Output of a DFT surrogate for possibly hypothetical materials:

With ML-r2SCAN+U, we obtain for MnZrF6 (space group R-3) (remark: without LO-TO splitting) a highest zone-center phonon frequency of 630 cm⁻¹.

With ML-r2SCAN+U, we obtain for ordered Ba1.5Sr0.5CuB2O6 (space group #148) (remark: without LO-TO splitting) a highest zone-center phonon frequency of 1319 cm⁻¹.

With ML-r2SCAN, we obtain for Sr2HfSnO6 (space group #225) (remark: without LO-TO splitting) a highest zone-center phonon frequency of 842 cm⁻¹.

Calculations on Ba5Bi2O2 (space group #9) with ML-r2SCAN+rVV10 (remark: without LO-TO splitting) yield a highest zone-center phonon frequency of 333 cm⁻¹.

Calculations on LiMn4TlGe6Br22 (space group #82) with ML-r2SCAN+rVV10 (remark: without LO-TO splitting) yield a highest zone-center phonon frequency of 263 cm⁻¹.

Calculations on Rb2CrCl5 (space group #62) with ML-r2SCAN+U (remark: without LO-TO splitting) yield a highest zone-center phonon frequency of 356 cm⁻¹.

With ML-r2SCANh, we obtain for Ge2P2S6 (space group Pc) (remark: without LO-TO splitting) a highest zone-center phonon frequency of 622 cm⁻¹.

With ML-r2SCAN+rVV10, we obtain for Zn5Te3Se2 (space group C2) (remark: without LO-TO splitting) a highest zone-center phonon frequency of 214 cm⁻¹.

Calculations on MgCrO4 (space group #186) with ML-r2SCAN+U (remark: without LO-TO splitting) yield a highest zone-center phonon frequency of 1041 cm⁻¹.

Calculations on InTaO4 (space group #12) with ML-r2SCAN0 (remark: without LO-TO splitting) yield a highest zone-center phonon frequency of 946 cm⁻¹.

With ML-r2SCAN, we obtain for BeMgSn2As4 (space group I-4) (remark: without LO-TO splitting) a highest zone-center phonon frequency of 469 cm⁻¹.

With ML-r2SCAN+rVV10, we obtain for Mg4Te3 (space group Pnnm) (remark: without LO-TO splitting) a highest zone-center phonon frequency of 313 cm⁻¹.

Calculations on Tb2Mg (space group I4/mmm) with ML-r2SCAN (remark: without LO-TO splitting) yield a highest zone-center phonon frequency of 196 cm⁻¹.

Calculations on Cs2Ge2S5 (space group #15) with ML-r2SCAN+rVV10 (remark: without LO-TO splitting) yield a highest zone-center phonon frequency of 463 cm⁻¹.

Calculations on Ge4SeBa3 (space group #221) with ML-r2SCAN+rVV10 (remark: without LO-TO splitting) yield a highest zone-center phonon frequency of 213 cm⁻¹.

Calculations on SbTm2S4 (space group #126) with ML-r2SCAN (remark: without LO-TO splitting) yield a highest zone-center phonon frequency of 348 cm⁻¹.

With ML-r2SCAN, we obtain for Sb2S5 (space group #19) (remark: without LO-TO splitting) a highest zone-center phonon frequency of 436 cm⁻¹.

Calculations on Na2PtTe3 (space group #12) with ML-r2SCAN+rVV10 (remark: without LO-TO splitting) yield a highest zone-center phonon frequency of 183 cm⁻¹.

Calculations on K2SiO2(NH2)2 (space group #14) with ML-r2SCAN (remark: without LO-TO splitting) yield a highest zone-center phonon frequency of 3562 cm⁻¹.

Calculations on TaNb5WBi (space group Pmm2) with ML-r2SCAN (remark: without LO-TO splitting) yield a highest zone-center phonon frequency of 257 cm⁻¹.

Calculations on KCaSb (space group #62) with ML-r2SCAN (remark: without LO-TO splitting) yield a highest zone-center phonon frequency of 198 cm⁻¹.

With ML-r2SCAN+rVV10, we obtain for BiAl3Te6 (space group P622) (remark: without LO-TO splitting) a highest zone-center phonon frequency of 379 cm⁻¹.

With ML-r2SCAN, we obtain for Ta3V6TeO24 (space group #216) (remark: without LO-TO splitting) a highest zone-center phonon frequency of 1059 cm⁻¹.

With ML-r2SCAN, we obtain for Sr12Pt6Zr5TiO36 (space group #123) (remark: without LO-TO splitting) a highest zone-center phonon frequency of 822 cm⁻¹.